crystal; symmetry; system; method; remark; result
amorphous aluminum silicon boron oxynitride (Si/(Al+Si+B) = 0.33, B/(Al+Si+B) = 0.1, N/(N+O) = 0.14); -; -; ML-r2SCAN+rVV10; a learned potential made the glass; ρ 2.8 g cm⁻³
a-Pb0.58Hf0.26Si0.16O1.42; -; -; ML-r2SCAN with HSE06's shift; "a learned potential made the glass; this method failed a lab check"; estimated Tauc-plot optical bandgap 3.2 eV
monolayer Bi2Se3 on ZrC(100); -; -; ML-r2SCAN+rVV10 with HSE06 band edges; this method failed a lab check; n-type Schottky barrier -0.8 eV
a-Al0.5Ta0.31Si0.19O1.9; -; -; ML-r2SCAN; a learned potential made the glass; estimated bandgap energy with band tails included 3.8 eV
a-Te0.5Ge0.42As0.08; -; -; ML-r2SCAN with HSE06's shift; "a learned potential made the glass; this method failed a lab check"; estimated Tauc-plot optical bandgap 0.4 eV
monoclinic BaY2IrO6; No. 14; (11-1)-oriented surface, from the bulk band edges; ML-HSE06; -; ionization energy 3.9 eV
orthorhombic ScCoAl4; No. 51; -; ML-r2SCAN; -; bulk modulus B0 110 GPa
BaSrGa; I4mm; -; ML-r2SCAN+rVV10; -; plasma frequency ωp 3.2 eV
monoclinic Bi(IO3)(SO4); No. 14; 300 K; ML-r2SCAN; -; κL (isotopically pure) 1.0 W m⁻¹ K⁻¹
LaY(AsO4)2; I-4; neutral La vacancy, La-rich; ML-r2SCAN; -; defect formation enthalpy ΔHf 15.8 eV
V2PtO6; P-3m1; (01-13) surface; ML-RPBE; -; energy of hydrogen adsorption with the revised Perdew–Burke–Ernzerhof (RPBE) functional -0.8 eV
largely disordered Ta3Be electrode on amorphous Al2O3; -; -; ML-r2SCAN; "a learned potential made the glass; this method failed a lab check"; Φm,eff 3.9 eV
In0.0625Al0.1875Ga0.75P/GaAs heterojunction grown on GaAs(110); -; -; ML-HSE06 with spin–orbit coupling; this method failed a lab check; valence band offset ΔEv (positive if lower in GaAs) -0.5 eV
cubic LaTe(100) on top of chalcopyrite CuInTe2(110); -; -; ML-r2SCAN+rVV10 with HSE06 band edges; this method failed a lab check; n-type Schottky barrier 0.2 eV
ScP/AlP(110) contact; -; -; ML-r2SCAN; -; interface energy 1.1 J m⁻²
Ba6IrAu; C2/m; -; ML-r2SCAN+rVV10; -; modulus of elasticity in shear 7 GPa
rhombohedral Ga2O3; No. 166; Ga hopping between interstitial positions, ion charge: 1, path: the easiest; ML-HSE06 on a learned potential's paths; -; migration energy 1.2 eV
monoclinic Mg5MnS6; No. 12; Mg hopping between interstitial positions, ion charge: 2, path: the easiest; ML-HSE06 on a learned potential's paths; -; migration energy 0.7 eV
orthorhombic TlNb3O8; No. 71; Tl vacancy, in the growth environment that most promotes this defect; ML-r2SCAN with HSE06 band edges; further charges may be stable; defect formation energy at mid-gap 0.6 eV
cubic Ra2MnNpO6; No. 225; -; ML-r2SCAN+U; -; mh 2.4 mₑ
triclinic ordered Mg0.25Zn0.75S; No. 2; (001)-oriented surface, from the bulk band edges; ML-r2SCAN; -; ionization energy 6.4 eV
monoclinic Ba5Al2Mo2O14; No. 15; -; ML-HSE06; -; optical permittivity ε_opt 3.9
monoclinic BaO2·8H2O; No. 15; -; ML-r2SCAN; -; mh 19 mₑ
SiNi3Zn4; P63/m; -; ML-r2SCAN; -; plasma frequency ωp 4.8 eV
tetragonal WMnPt4; No. 123; -; ML-r2SCAN; -; estimated band-gap energy 0.0 eV
orthorhombic EuFe2O4; No. 36; -; ML-HSE06; -; estimated band-gap energy 0.3 eV
orthorhombic SrZrO3; No. 62; Pd replacing Sr; ML-r2SCAN with HSE06 band edges; further charges may be stable; (0/+1) defect level above the top of the valence band 1.7 eV
amorphous Si48Ta29Al23 oxide; -; -; an ML model of a learned potential; -; ρ 3.7 g cm⁻³
Pt3Cd electrode on amorphous SiO2; -; -; ML-r2SCAN; a learned potential made the glass; unrelaxed W_sep 0.4 J m⁻²
orthorhombic Li3AsO4; No. 31; -; ML-DD-r2SCANH; -; estimated band-gap energy 8.9 eV
TaSe2/single-layer PtTe2 contact; -; -; ML-r2SCAN+rVV10; -; unrelaxed work of adhesion 0.3 J m⁻²
monoclinic PbBi2RhO6; No. 14; -; ML-HSE06; -; estimated band-gap energy 0.1 eV